These calculated values have been blurred a little, so none is exact

approximate HSE06 run on hafnium oxide (HfO₂) (space group Pca2₁), Sr–N complex (Sr_{Hf}–N_{O}) finished: binding energy (positive if they attract) (N_O(+3) + Sr_Hf(-1) → N_O–Sr_Hf(+2)) = 1.95 eV